These notes report only estimates from a machine-learned model of what the named methods would give, not calculations or measurements. Some random noise has been added.

According to estimated hybrid DFT (HSE06), the trapping energy (energy released when the neutral cluster binds one more neutral interstitial) for the PV cluster in silicon after capturing a single gold interstitial equals 5.4 eV.
This section concerns Ge on Si's site next to S on Si's site in diamond cubic Si (Fd-3m), whose binding energy of the complex for neutral pair from neutral constituents (positive = bound) in estimated hybrid DFT (HSE06) is about 0.6 eV.
Within the estimated hybrid DFT (HSE06) approximation, the complex binding energy (neutral defects, energy cost of separating the pair) for B on Si's site next to interstitial B in zinc-blende SiGe (F-43m, an ordered alloy) takes the value 2.1 eV.
For Ga<sub>Si</sub>-B<sub>i</sub> in zinc blende Si<sub>0.5</sub>Ge<sub>0.5</sub> (F-43m, an ordered alloy), the binding energy for neutral pair from neutral constituents (energy released on pairing) at the estimated hybrid DFT (HSE06) level of theory is 0.9 eV.
The estimated hybrid DFT (HSE06) value of the binding energy (positive if they attract) (between neutral defects) for the (Ti_Si + Fᵢ) complex in Si is 1.53 eV.
When the (Mo(i) + Zr(i)) complex in α-Ge is treated with estimated hybrid DFT (HSE06), the pairing energy for neutral defects (isolated defects minus complex) is 1.67 eV.
Estimated hybrid DFT (HSE06) | the Vac_Si–Co_Si center in zinc-blende Si₀.₅Ge₀.₅ (ordered alloy phase) | binding energy of the complex (> 0 is attractive) for neutral defects | 0.6 eV
The trap binding energy (last interstitial only, all species neutral, positive if trapped) obtained with estimated hybrid DFT (HSE06) for a single platinum interstitial bound to the Be4V cluster in Ge (germanium) is about 3.50 eV.
The interstitial trapping energy (energy before capture minus energy after, neutral charge states throughout) for the ruthenium interstitial bound to a vacant site bordered by one Al in substitutional positions in diamond cubic silicon (Fd-3m), according to estimated hybrid DFT (HSE06), is about 2.7 eV.
We consider a tantalum interstitial neighboring a copper interstitial in Ge, for which the estimated hybrid DFT (HSE06) binding energy (positive if they attract) (between neutral defects) is 0.6 eV.
Modelling a substitutional Y impurity next to an interstitial vanadium atom in Ge with estimated hybrid DFT (HSE06), one finds that the E_bind for neutral defects (energy cost of separating the pair) is 2.26 eV.
According to estimated hybrid DFT (HSE06), the trapping energy (energy released when the neutral cluster binds one more neutral interstitial) for Si containing an interstitial hafnium atom attached to a vacant site bordered by two Ga in substitutional positions equals about 2.28 eV.
According to estimated hybrid DFT (HSE06), the binding energy (> 0 is attractive) for neutral defects for Cu on Si's site next to P on Si's site in zinc-blende SiGe (F-43m, an ordered alloy) equals 1.3 eV.
According to estimated hybrid DFT (HSE06), the pair binding energy (energy cost of separating the pair) for neutral pair from neutral constituents for C<sub>i</sub>-O<sub>i</sub> in zinc-blende GeSi (F-43m, no. 216, ordered alloy phase) equals 0.43 eV.
For a system consisting of Br on Si's site next to Sb on Ge's site in zinc-blende SiGe (F-43m, an ordered alloy), the estimated hybrid DFT (HSE06) pairing energy (positive means attraction) for neutral defects is 1.3 eV.
The estimated hybrid DFT (HSE06) number for the total vacancy-dopant binding energy of the vacancy-dopant cluster Mg2Se2V in Si (remark: all defects neutral) is 8.4 eV.
Result for a nearest-neighbor F_Ge–Sc_Ge pair in zinc-blende Si₀.₅Ge₀.₅ (atomically ordered alloy), estimated hybrid DFT (HSE06) level, pair binding energy for neutral defects (> 0 is attractive): about 2.9 eV.
Estimated hybrid DFT (HSE06) predicts the E_bind (positive = bound) for neutral pair from neutral constituents for the F_Ge–Fe_Ge pair in zinc-blende SiGe (F-43m, ordered alloy) to be 1.3 eV.
